SrCuAg2In2 in P-3m1 by ML-r²SCAN -> CIE L* 84.5
CuPd₅S₈ in F-43m, no. 216 by ML-r²SCAN -> real part of the dielectric constant at a wavelength of 633 nm 0.9
Ba₃SrS₄ in Cmmm, no. 65 by ML-r²SCAN+rVV10 and r²SCAN -> hole-polaron mass m_pol 1.65 m0
Ca(HCl₂)Cl in Cmce, no. 64 by ML-r²SCAN -> ΔE(VB1–VB2) 0.004 eV
W₃CrGa₂C₂ in P3m1, no. 156 by ML-r²SCAN -> hydrostatic bulk modulus 207 GPa
Ca₁₁Co₁₂SiO₂₇ in Fddd, no. 70 by ML-r²SCAN -> predicted V(dE_g/dV) 1.32 eV
K₂ZnSO in Pmm2, no. 25 by ML-r²SCAN -> high-frequency edge of the phonon DOS 629 cm⁻¹
MoNi2Rh in I-4m2 by ML-r²SCAN -> stiffness matrix element C13 208 GPa